Estimates, from a fitted model

Table. ML-estimated Debye temperature θ_D [K].
PtTa2S6: 236
Ca2Mn2CuAs2O2: 281
MgNi2P2: 414
YNiO2: 398
Sn1.01Rh0.4554Ir0.0396Ni0.495: 286
Sr2NiZn2As2O2 (I4/mmm): 252
SiCd2 (Fm-3m): 271
V3Bi: 305